Machine-learning estimates, not calculations

- film of InGaO3(0001) on cubic GaN(110): surrogate r2SCAN+rVV10 W_sep 2.02 J m⁻²
- film of CdTe(100) on Ba2ZnN2(101): surrogate r2SCAN+rVV10 W_sep 1.11 J m⁻²
- film of Pd3Te2(110) on Ti2GaN(0001): surrogate r2SCAN+rVV10 W_sep 4.1 J m⁻²
- film of MoSe2(0001) on SrHfO3(001): surrogate r2SCAN+rVV10 W_sep 0.4 J m⁻²
- film of Gd3GaO6(110) on TlCl(100): surrogate r2SCAN+rVV10 W_sep 0.61 J m⁻²
- film of Y2BiO2(103) on BiCuS2(001): surrogate r2SCAN+rVV10 (remark: this method failed a lab check: work of separation) W_sep 0.89 J m⁻²
- C2/m CuAl(001) on I4/mmm ZrAl3(001): surrogate r2SCAN+rVV10 W_sep 3.5 J m⁻²
- film of Cu(110) on RuTe2(110): surrogate r2SCAN+rVV10 (remark: this method failed a lab check: work of separation) W_sep 1.91 J m⁻²
- film of NbSe2(0001) on HfTe5(010): surrogate r2SCAN+rVV10 W_sep 0.23 J m⁻²
- Fm-3m ErAs(100) on I-42d AgInTe2(001): surrogate r2SCAN+rVV10 (remark: this method failed a lab check: work of separation) W_sep 0.66 J m⁻²
- film of Ti5Te4(100) on Sb2Te(0001): surrogate r2SCAN+rVV10 W_sep 0.27 J m⁻²
- film of NiAl(110) on Hf2S(10-10): surrogate r2SCAN+rVV10 W_sep 2.48 J m⁻²